Estimates, from a fitted model

For each compound: ML-estimated hardness [GPa]; ML-estimated Debye temperature θ_D [K]; ML-estimated point of fusion [K]
La3In2Sn3Ir9, 6.9 250 1901
CePd3Sn, 4.0 210 1409
Ba2ScCu5Se6, 2.4 240 1407
Tl2Si(AsS3)2, 0.60 180 733
ZrHfTiNbC5F, 22 630 2676
Mn2.66Rh4.99Os0.01B2 (P4/mbm), 5.9 360 1668
Cu2Ge0.6HgSe4Sn0.4 (I-42m), 1.9 210 984
Nb5Ge3O, 10 410 2072